Properties predicted by machine learning for materials that may not exist (not simulated directly):

With ML-DFT-r2SCAN, we obtain for a MnV gate electrode on amorphous ZrO2 (remark: a learned potential made the glass; this method failed a lab check) an effective work function of 4.05 eV. With ML-r2SCAN with HSE06 band edges, we obtain for H_{i} in BaP2 (space group P2_1/c, No. 14) (in the growth limit that most favours this defect) (remark: further charges may be stable) a formation energy with Fermi level in mid gap of 1.24 eV. Calculations on ZnS0.0625Se0.8125Te0.125/In0.1875Al0.625Ga0.1875As, pseudomorphic on Ge(110) with ML-HSE06+SOC (remark: this method failed a lab check) yield a hole barrier from the first layer into the second of -0.52 eV. With ML-DFT-r2SCAN, we obtain for LiCeZrGaO6 (space group Cmmm, No. 65) a formation energy of -3.03 eV/atom. With ML-DFT-HSE06, we obtain for H_{i} in Sr3Mg2Cu2As4 (space group P-3m1, No. 164) (remark: further charges may be stable) a transition level above valence band (0/-1) of 0.08 eV. With ML-r2SCAN with HSE06's shift, we obtain for glassy Ge44Si10Te21Se25 (at.%) (remark: a learned potential made the glass; this method failed a lab check) an estimated Tauc gap of 0.66 eV. With ML-r2SCAN+rVV10 with HSE06 band edges, we obtain for Ca(111) on MnPS3(001) (remark: this method failed a lab check) an electron barrier of 0.95 eV. Calculations on ZnGeAsSe (space group R3m, No. 160) with ML-r2SCAN+D4 yield an estimated band gap of 0.00 eV. Calculations on KSnHfYO6 (space group F-43m) with ML-DFT-r2SCAN yield an estimated band gap of 4.34 eV. Calculations on melt-quenched amorphous Zr31Ti28Y21Cu20 (at.%) with ML-DFT-r2SCAN (remark: a learned potential made the glass) yield a density of 5.74 g/cm³. With ML-r2SCAN+rVV10 with HSE06 band edges, we obtain for As_{i} in LiCaAs (space group Pnma, No. 62) (in the growth limit that most favours this defect) (remark: further charges may be stable) a formation energy with Fermi level in mid gap of 2.44 eV. With ML-DFT-HSE06, we obtain for Ti_{Ca} in SrCaTi2O6 (space group R3, No. 146) (remark: further charges may be stable) a transition level above valence band (+1/0) of 4.17 eV. With ML-r2SCAN with HSE06 band edges, we obtain for GdB2 deposited on Ge(001) (remark: this method failed a lab check; 4f levels left out) an electron barrier of 0.35 eV. With ML-DFT-r2SCAN, we obtain for melt-quenched amorphous Cu32Ta30Mo11B27 (at.%) (remark: a learned potential made the glass) a formation energy of -0.05 eV/atom. With ML-r2SCAN+rVV10 with HSE06 band edges, we obtain for the Bi2TeO5(100)/SnO2(110) interface a valence offset (film less substrate) of 1.45 eV. Calculations on HfNb4S8 (space group Pmna, No. 53) with ML-DFT-r2SCAN yield a shear modulus of 60 GPa.